ML estimates for real and hypothetical materials (not simulated directly):

an ML model of a dielectric-dependent hybrid + SOC run on β-Al1.5In0.5O3/β-In0.5Ga1.5O3 on β-Ga2O3(010) (remark: this method failed a lab check) finished: ΔEc (β-In0.5Ga1.5O3 relative to β-Al1.5In0.5O3) = -1.31 eV
an ML model of a dielectric-dependent hybrid + SOC run on β-Al1.5In0.5O3/β-Al0.5Ga1.5O3 interface (substrate: β-Ga2O3(−201)) (remark: this method failed a lab check) finished: ΔEc (β-Al0.5Ga1.5O3 relative to β-Al1.5In0.5O3) = -0.66 eV
an ML model of a dielectric-dependent hybrid + SOC run on K0.5Ag0.5TaO3/lanthanum scandate interface (substrate: Ba0.5Pb0.5TiO3(001)) (remark: this method failed a lab check) finished: ΔEc (LaScO3 relative to K0.5Ag0.5TaO3) = 2.53 eV
an ML model of a dielectric-dependent hybrid + SOC run on β-Ga2O3/β-Al1.25Ga0.75O3 interface (substrate: β-Al0.75Ga1.25O3(−201)) (remark: this method failed a lab check) finished: ΔEc (β-Al1.25Ga0.75O3 relative to β-Ga2O3) = 1.07 eV
an ML model of a dielectric-dependent hybrid + SOC run on La0.5Bi0.5Al0.75Sc0.25O3/lanthanum aluminate interface (substrate: BaTiO3(001)) (remark: this method failed a lab check) finished: ΔEc (LaAlO3 relative to La0.5Bi0.5Al0.75Sc0.25O3) = 0.89 eV
an ML model of a dielectric-dependent hybrid + SOC run on β-In0.5Ga1.5O3/β-Al1.25In0.25Ga0.5O3 interface (substrate: β-AlGaO3(010)) (remark: this method failed a lab check) finished: ΔEc (β-Al1.25In0.25Ga0.5O3 relative to β-In0.5Ga1.5O3) = 1.34 eV
an ML model of a dielectric-dependent hybrid + SOC run on β-Al1.25In0.5Ga0.25O3/β-Al0.75In0.5Ga0.75O3 interface (substrate: β-In0.25Ga1.75O3(010)) (remark: this method failed a lab check) finished: ΔEc (β-Al0.75In0.5Ga0.75O3 relative to β-Al1.25In0.5Ga0.25O3) = -0.42 eV
an ML model of a dielectric-dependent hybrid + SOC run on LaGa0.25Sc0.75O3/lanthanum scandate interface (substrate: SrHf0.5Ti0.5O3(001)) (remark: this method failed a lab check) finished: ΔEc (LaScO3 relative to LaGa0.25Sc0.75O3) = -0.20 eV
an ML model of a dielectric-dependent hybrid + SOC run on potassium tantalate/SrTi0.75Ge0.25O3 interface (substrate: KTa0.5Nb0.5O3(001)) (remark: this method failed a lab check) finished: ΔEc (SrTi0.75Ge0.25O3 relative to KTaO3) = 0.12 eV
an ML model of a dielectric-dependent hybrid + SOC run on silver tantalate/Ba0.5Ca0.5TiO3 interface (substrate: BaSnO3(001)) (remark: this method failed a lab check) finished: ΔEc (Ba0.5Ca0.5TiO3 relative to AgTaO3) = -0.27 eV
an ML model of a dielectric-dependent hybrid + SOC run on KTa0.5Sb0.5O3/potassium niobate interface (substrate: CaZr0.75Ti0.25O3(001)) (remark: this method failed a lab check) finished: ΔEc (KNbO3 relative to KTa0.5Sb0.5O3) = -1.64 eV
an ML model of a dielectric-dependent hybrid + SOC run on strontium zirconate/Ba0.5Pb0.5Hf0.75Ti0.25O3 interface (substrate: PbHf0.75Ti0.25O3(001)) (remark: this method failed a lab check) finished: ΔEc (Ba0.5Pb0.5Hf0.75Ti0.25O3 relative to SrZrO3) = -1.19 eV